Properties predicted by machine learning for known or invented materials.

Calculations on Li2MgSi (P-43m) with ML-r2SCAN yield a total infrared absorption intensity of 2988 km/mol.

Calculations on Sb2Te3 (antimony telluride) (P2_1/c) with ML-r2SCAN+rVV10 and r2SCAN yield a total infrared absorption intensity of 1151 km/mol.

With ML-r2SCAN, we obtain for KAlO2 (potassium aluminate) (R-3c) a total infrared absorption intensity of 1924 km/mol.

With ML-r2SCAN, we obtain for Ho2O2S (P-3m1) a total infrared absorption intensity of 3585 km/mol.

With ML-r2SCAN+rVV10 and r2SCAN, we obtain for YAsSe4 (P-1) a total infrared absorption intensity of 911 km/mol.

Calculations on SrHf(AsO4)2 (R3) with ML-r2SCAN yield a total infrared absorption intensity of 8751 km/mol.

With ML-r2SCAN, we obtain for KNbV2SiO6 (P-42_1m) a total infrared absorption intensity of 7750 km/mol.

Calculations on NdSmTiO5 (R3c) with ML-r2SCAN yield a total infrared absorption intensity of 9793 km/mol.

Calculations on InBN2 (Pmc2_1) with ML-r2SCAN yield a total infrared absorption intensity of 4629 km/mol.

With ML-r2SCAN, we obtain for Ge2PtSO7 (P4/n) a total infrared absorption intensity of 7843 km/mol.

With ML-r2SCAN, we obtain for Dy2Si3Sn6O21 (P-1) a total infrared absorption intensity of 22955 km/mol.

With ML-r2SCAN+rVV10 and r2SCAN, we obtain for Y4Al3Cd6Ag3Se18 (I-42m) a total infrared absorption intensity of 5748 km/mol.

With ML-r2SCAN+rVV10 and r2SCAN, we obtain for Y4N2Te3 (Pnma) a total infrared absorption intensity of 8978 km/mol.

With ML-r2SCAN, we obtain for BaMg(CO3)Br2 (P6_3/m) a total infrared absorption intensity of 4858 km/mol.

Calculations on Ac3La3UO12 (Cm) with ML-r2SCAN yield a total infrared absorption intensity of 17227 km/mol.

Calculations on AsPO4 (Cmcm) with ML-PBEsol+U yield a total infrared absorption intensity of 6186 km/mol.